At the ML-r2SCAN level, Hf12ZnSi6Ir [P3m1] (remark: without LO-TO splitting) shows a highest zone-center phonon of 363 cm⁻¹. According to ML-r2SCAN, Cd2V2K2N3O9 [C2/c] (remark: without LO-TO splitting) has a highest zone-center phonon of 1463 cm⁻¹. At the ML-r2SCAN level, Zn3LiRb3P2O10 [C222_1] (remark: without LO-TO splitting) shows a highest zone-center phonon of 1071 cm⁻¹. According to ML-HSE06, ZrLuAsO6 [P2_12_12_1] (remark: without LO-TO splitting) has a highest zone-center phonon of 810 cm⁻¹. At the ML-r2SCAN level, SnZnCu2Se3Te [Cc] (remark: without LO-TO splitting) shows a highest zone-center phonon of 230 cm⁻¹. At the ML-r²SCAN+rVV10 level, InSb3Se6 [P2_1/m] (remark: without LO-TO splitting) shows a highest zone-center phonon of 226 cm⁻¹. At the ML-r2SCAN level, trihafnium tetranitride [R-3m] (remark: without LO-TO splitting) shows a highest zone-center phonon of 710 cm⁻¹. At the ML-r2SCAN level, MoHf8LaN13 [Pmc2_1] (remark: without LO-TO splitting) shows a highest zone-center phonon of 759 cm⁻¹. At the ML-r2SCAN level, CaHfWO6 [P-31c] (remark: without LO-TO splitting) shows a highest zone-center phonon of 792 cm⁻¹. According to ML-r2SCAN, Ba4SrIr [C2/c] (remark: without LO-TO splitting) has a highest zone-center phonon of 125 cm⁻¹. At the ML-r2SCAN level, Pd2Ag4Cu4OF17 [P-3m1] (remark: without LO-TO splitting) shows a highest zone-center phonon of 598 cm⁻¹. According to ML-r²SCANh, Cd2SO6H2 [P2_1/c] (remark: without LO-TO splitting) has a highest zone-center phonon of 3589 cm⁻¹. According to ML-r2SCAN, Ti3Si2N6 [R-3m] (remark: without LO-TO splitting) has a highest zone-center phonon of 923 cm⁻¹. At the ML-r2SCAN level, thulium oxysulfide [P-3m1] (remark: without LO-TO splitting) shows a highest zone-center phonon of 485 cm⁻¹. At the ML-r2SCAN level, potassium monouranate [Pnma] (remark: without LO-TO splitting) shows a highest zone-center phonon of 779 cm⁻¹. At the ML-r2SCAN level, CaLi3As7 [P2_1/m] (remark: without LO-TO splitting) shows a highest zone-center phonon of 340 cm⁻¹. At the ML-r²SCAN+rVV10 level, As4Te3 [R-3m] (remark: without LO-TO splitting) shows a highest zone-center phonon of 218 cm⁻¹. According to ML-r2SCAN, TiAlSr2S5 [Cmc2_1] (remark: without LO-TO splitting) has a highest zone-center phonon of 507 cm⁻¹. At the ML-r²SCAN+U level, Fe3Sr8Ba2K3O16 [Cc] (remark: without LO-TO splitting) shows a highest zone-center phonon of 638 cm⁻¹. According to ML-r²SCAN+rVV10, W3Sn6Se9S5O4 [P-6m2] (remark: without LO-TO splitting) has a highest zone-center phonon of 627 cm⁻¹. At the ML-r²SCAN+rVV10 level, Ca15PoS14 [P-3m1] (remark: without LO-TO splitting) shows a highest zone-center phonon of 331 cm⁻¹. According to ML-HSE06, ZnGa2S4 [I41/amd] (remark: without LO-TO splitting) has a highest zone-center phonon of 404 cm⁻¹. According to ML-r²SCAN+U, UNiSr2O6 [P2_1/c] (remark: without LO-TO splitting) has a highest zone-center phonon of 737 cm⁻¹. According to ML-r2SCAN, AlAgTeS [Cc] (remark: without LO-TO splitting) has a highest zone-center phonon of 415 cm⁻¹.